Calculated results with some random noise added

Within approximate HSE06, a Ba_Hf substitution next to substitutional titanium on the hafnium sublattice in monoclinic HfO2 (remark: the host may rearrange around Ba_Hf–Ti_Hf(0); the host may rearrange around Ba_Hf(0)) is found to have a binding energy (positive if they attract) (Ba_Hf(0) + Ti_Hf(0) → Ba_Hf–Ti_Hf(0)) of 0.94 eV. Within approximate HSE06, a single H interstitial adjacent to a vacancy left by a missing Al atom in theta-Al2O3 (remark: v_Al–H_i(-4) may not be converged) is found to have a thermodynamic charge transition level (-2/-4) from the valence band of 6.11 eV. A nitrogen atom occupying a carbon site next to a V_C vacancy in 4H-SiC was studied in approximate HSE06, where its +2/+1 level, VBM-referenced equals 0.98 eV. A H interstitial in wurtzite AlN was studied in approximate HSE06, where its thermodynamic +1/-1 level above the valence band equals 3.21 eV. Within approximate HSE06, the nearest-neighbour configuration of Mg at a site normally held by Hf and Ti occupying one Hf site in HfZrO4 in Pc (an ordered alloy) (remark: the host may rearrange around Mg_Hf(0)) is found to have a E_B (neutral) of 0.24 eV. A complex of a single Se atom replacing Si and interstitial F at nearest-neighbour separation in diamond cubic Si in Fd-3m was studied in approximate HSE06, where its thermodynamic charge transition level (+1/0) from the valence band equals 1.18 eV. A carbon atom occupying a silicon site paired with tin in place of one germanium atom in zinc-blende SiGe in F-43m (an ordered alloy) was studied in approximate HSE06 (remark: C_Si–Sn_Ge(0) can rearrange into a lower defect; C_Si(0) can rearrange into a lower defect; Sn_Ge(0) can rearrange into a lower defect), where its association energy for C_Si(0) + Sn_Ge(0) → C_Si–Sn_Ge(0) equals 0.37 eV. Within approximate HSE06, a sulfur atom occupying an oxygen site paired with the zinc vacancy in wurtzite ZnO in P63mc (remark: S_O–v_Zn can rearrange into a lower defect) is found to have a binding energy with pair and constituents neutral of 2.43 eV. A nearest-neighbor pair of a Hf vacancy and Ti in place of one Hf atom in hafnon, HfSiO4 was studied in approximate HSE06 (remark: the host may rearrange around Ti_Hf–v_Hf(+2); the host may rearrange around v_Hf(+2)), where its binding energy associated with Ti_Hf(0) + v_Hf(+2) → Ti_Hf–v_Hf(+2) equals 0.63 eV. Mg on the B sublattice adjacent to substitutional C on the B site in bulk hexagonal BN was studied in approximate HSE06, where its fixed-charge binding energy for C_B(+1) + Mg_B(-1) → C_B–Mg_B(0) equals 1.94 eV. Within approximate HSE06, S on O's site next to Ti on Ga's site in monoclinic Ga2O3 is found to have a binding energy (positive if they attract) (S_O(+2) + Ti_Ga(+1) → S_O–Ti_Ga(+3)) of -1.1 eV. The As vacancy and the Si_Al substitutional defect on neighbouring sites in B3 AlAs was studied in approximate HSE06 (remark: Si_Al–v_As can rearrange into a lower defect), where its ε(0/-1) − E_V equals 2.06 eV. Within approximate HSE06, an extra, interstitial fluorine atom paired with a hydrogen interstitial in α-quartz SiO2 (remark: F_i can rearrange into a lower defect) is found to have an energy released by the reaction F_i(-1) + H_i(+1) → F_i–H_i(0) of 2.48 eV. Within approximate HSE06, the Si_Ga substitutional defect with O occupying one N site as its nearest neighbour in wurtzite GaN in P63mc is found to have an association energy for O_N(+1) + Si_Ga(+1) → O_N–Si_Ga(+2) of -0.77 eV. Hf on Al's site next to a vacancy of La in rhombohedral LaAlO3 was studied in approximate HSE06 (remark: the host may rearrange around Hf_Al–v_La(0)), where its transition level above valence band (0/-1) equals 0.86 eV. Within approximate HSE06, Mg at a Sc site next to Si in place of one Sc atom in cubic Sc2O3 in Ia-3 is found to have a transition level above valence band (+1/0) of 1.14 eV. Oxygen at a carbon site beside germanium substituting for carbon in C in Fd-3m was studied in approximate HSE06, where its E_C − ε(+2/+1) equals 4.82 eV. Within approximate HSE06, N replacing a Ge atom in diamond-cubic Ge in Fd-3m is found to have a ε(0/-1) − E_V of 0.74 eV. A chlorine atom occupying an oxygen site next to a germanium atom occupying a zirconium site in baddeleyite (ZrO2) was studied in approximate HSE06, where its ε(+1/-1) − E_V equals 3.77 eV.